Values estimated by a neural network for materials that may not exist (not calculations)

We ran ML-DFT (r2SCAN) on a solid solution of thallium in silver at a temperature of 500 K and found that its grain boundary segregation free energy is -0.3 eV. We ran ML-DFT (r2SCAN) on F in Rh at 750 K and found that its grain boundary segregation free energy is -1.4 eV. We ran ML-DFT (r2SCAN) on B in Ru at 600 K and found that its grain boundary segregation free energy is -1.7 eV. When a solid solution of scandium in titanium at a temperature of 650 K is calculated with ML-DFT (r2SCAN), the grain boundary segregation free energy is -0.1 eV. When a solid solution of bismuth in copper at a temperature of 850 K is calculated with ML-DFT (r2SCAN), the grain boundary segregation free energy is -1.0 eV. When a solid solution of osmium in tungsten at a temperature of 900 K is calculated with ML-DFT (r2SCAN), the grain boundary segregation free energy is -1.2 eV. When Ru in Mo at 550 K is calculated with ML-DFT (r2SCAN), the grain boundary segregation free energy is -1.0 eV. We ran ML-DFT (r2SCAN) on S in Rh at 450 K and found that its grain boundary segregation free energy is -1.6 eV.